Estimated by a model fitted to DFT

Pnma Ni2Ge(001) on R-3m MgAl2Se4(0001) by estimated r2SCAN+rVV10 (remark: this method failed a lab check: work of separation) → work of separation (WoS) 0.78 J m-2
orthorhombic YGe₃ (010) grown on rhombohedral RbLaO₂ (101̄4) by estimated r2SCAN+rVV10 (remark: this method failed a lab check: work of separation) → work of separation (WoS) 1.6 J m-2
hexagonal NbSe₂ (0001) grown on orthorhombic LaYO₃ (110) by estimated r2SCAN+rVV10 (remark: this method failed a lab check: work of separation) → work of separation (WoS) 0.53 J m-2
anti-ThCr2Si2-type Gd₂BiO₂ (101) grown on δ-Ni₂Si (100) by estimated r2SCAN+rVV10 → work of separation (WoS) 1.93 J m-2